Machine-learning estimates, not calculations

Formula, Space group, Case, Theory, Result
"Hf0.5Zr0.5O2 in hafnia's polar orthorhombic form, with Hf and Zr in alternate (001) planes", -, substitutional Ga on the Zr sublattice paired with a Be_i interstitial, ML-HSE06, "energy lowering upon pairing, Ga_Zr(-1) + Be_i(-2) → Ga_Zr–Be_i(-3) 0.71 eV"
bixbyite In2O3, Ia-3, nearest-neighbor pair of a Sr_In substitution and a C_O substitution, ML-predicted HSE06, pair binding energy (C_O(+4) + Sr_In(-1) → C_O–Sr_In(+3)) 1.72 eV
AlAs, F-43m, "Zr migration by the interstitial mechanism, zinc-blende, charge +2", ML-estimated r2SCAN, kinetic barrier to long-range diffusion 1.87 eV
4H-SiC, P63mc, Sc on Si's site next to interstitial N, ML-HSE06, "energy lowering upon pairing, Sc_Si(-1) + N_i(-1) → Sc_Si–N_i(-2) 0.16 eV"